Properties predicted by machine learning (not simulated directly)

When cubic CoPO4 (P-43m, No. 215) is calculated with ML-r²SCAN, the high-frequency dielectric constant ε_∞ (r2SCAN) is 3.49.

When tetragonal YAl2S4 (P4/nnc, No. 126) is calculated with ML-HSE06, the ε_inf is 5.33.

When monoclinic Cd2O(O2) (P2_1/c, No. 14) is calculated with ML-HSE06, the ε_inf is 4.86.

When FeRhF6 (R-3) is calculated with ML-PBEsol+U, the ε_inf is 3.73.

When monoclinic Ca3SnGe2O9 (P2_1/c, No. 14) is calculated with ML-r²SCAN, the ε_inf is 3.39.

When monoclinic Cu2HfSe3 (Cc, No. 9) is calculated with ML-HSEsol, the ε_inf is 8.3.

When Rb7GaP8O24 (P1) is calculated with ML-r²SCAN, the high-frequency dielectric constant ε_∞ (r2SCAN) is 2.29.

When orthorhombic As2Ga4Se9 (Pbam, No. 55) is calculated with ML-r²SCAN, the ε_inf is 7.84.

When trigonal SrMg2Br6 (P-31m, No. 162) is calculated with ML-r²SCAN, the high-frequency dielectric constant ε_∞ (r2SCAN) is 3.10.

When NaNbO3 (Pm-3m) is calculated with ML-HSE06, on the structure from B3LYP, the optical dielectric constant ε_∞ calculated with HSE06 is 4.92.

When rhombohedral K3AsO4 (R3m, No. 160) is calculated with ML-r²SCAN, the high-frequency dielectric constant ε_∞ (r2SCAN) is 2.40.

When rhombohedral CsSbI3 (R3m, No. 160) is calculated with ML-r²SCAN, the ε_inf is 7.25.

We ran ML-HSE06 on monoclinic CeTaO4 (P2_1/c, No. 14) and found that its ε_inf is 4.43.

When triclinic HfMoS4 (P-1, No. 2) is calculated with ML-r²SCAN, the high-frequency dielectric constant ε_∞ (r2SCAN) is 10.0.

We ran ML-r²SCAN on trigonal BaSiTeO6 (P312, No. 149) and found that its high-frequency dielectric constant ε_∞ (r2SCAN) is 3.15.

When monoclinic La6Al11TaO28 (C2, No. 5) is calculated with ML-r2SCAN and PBEsol+U, the ε_inf is 3.43.

When tetragonal CuInSnS4 (P4_122, No. 91) is calculated with ML-r²SCAN, the high-frequency dielectric constant ε_∞ (r2SCAN) is 8.5.

When trigonal KYCd2Te4 (P-3m1, No. 164) is calculated with ML-r²SCAN, the ε_inf is 6.63.

We ran ML-HSE06 on Cs2KHoF6 (Pm) and found that its ε_inf is 2.06.

We ran ML-r²SCAN on orthorhombic RbBiZnTe3 (Cmcm, No. 63) and found that its high-frequency dielectric constant ε_∞ (r2SCAN) is 10.5.

We ran ML-r²SCAN on tetragonal KGaFeP2S9 (P-4, No. 81) and found that its ε_inf is 5.13.

We ran ML-r²SCAN on monoclinic Ca2Sn4HgSe12 (Cc, No. 9) and found that its high-frequency dielectric constant ε_∞ (r2SCAN) is 7.24.

We ran ML-HSE06 on rhombohedral NaFe3(SO4)2(OH)6 (R-3m, No. 166) and found that its ε_inf is 3.13.

We ran ML-r²SCAN on monoclinic CeHfO4 (C2/c, No. 15) and found that its high-frequency dielectric constant ε_∞ (r2SCAN) is 5.81.